* Au3Zn on GaAs(001): ML-DFT (r2SCAN) interface energy 0.61 J/m²
* Bi38Ge25Se29Si8 glass: ML-DFT (r2SCAN) (remark: a learned potential made the glass) static dielectric constant 26.7